crystal	symmetry	method	electron mass (along c) [m_e]
rhombohedral Cu3Na3As2	R-3m, no. 166	ML-r2SCAN meta-GGA	0.78
orthorhombic TiPr4Si2O9F6	Cmcm, no. 63	ML-r2SCAN meta-GGA	6.8
monoclinic F12H11BrS2	P2_1, no. 4	ML-r²SCAN+rVV10	4.0
orthorhombic YSiO3	Imma, no. 74	ML-r²SCAN+U	0.89
orthorhombic Pb5Cu2U2Sr5S16	Cmc2_1, no. 36	ML-r²SCAN+rVV10	9.8
tetragonal Cs2PtCl4 (cesium tetrachloroplatinate)	P4/mmm, no. 123	ML-r²SCAN+rVV10	2.12
tetragonal ScZr3YLa6S6N8	I4, no. 79	ML-r2SCAN meta-GGA	1.10
K3Cu2H9	P63/mmc	ML-r2SCAN meta-GGA	0.58
rhombohedral Sn2BeMg2Sb2C4O18	R-3, no. 148	ML-r2SCAN meta-GGA	4.9
CaMgPBr	R-3m	ML-r²SCAN+rVV10	2.17
orthorhombic YSrLiS3	Cmcm, no. 63	ML-r2SCAN meta-GGA	0.82
monoclinic C12H7La2O7Pr	Cc, no. 9	ML-r²SCAN+rVV10	3.1
rhombohedral InGd3Li4S8	R-3m, no. 166	ML-r2SCAN meta-GGA	0.61
orthorhombic AlScAs2Se6	Cmc2_1, no. 36	ML-r²SCAN+rVV10	1.43
orthorhombic Bi2CaSr2	Ibam, no. 72	ML-r²SCAN+rVV10	0.168
SrGd2NiO5	Immm	ML-r²SCAN+U	0.72
silver nitrate phase II	-	ML-r2SCAN meta-GGA	2.19
monoclinic CsSCN (cesium thiocyanate)	P2_1/m, no. 11	ML-r²SCAN+rVV10	1.25
monoclinic CdK2F4	P2_1/m, no. 11	ML-r2SCAN meta-GGA	0.63
hexagonal PdK2O3	P6_3/mcm, no. 193	ML-r2SCAN meta-GGA	1.54
monoclinic Mo2FeZnO8	C2/m, no. 12	ML-r²SCAN+U	4.7
Rb2NaHgI4	R-3m	ML-r²SCAN+rVV10	0.85
Na2LiI3	Pnma	ML-r²SCAN+rVV10	0.31
orthorhombic YMnF5	Cmcm, no. 63	ML-r²SCAN+U	0.65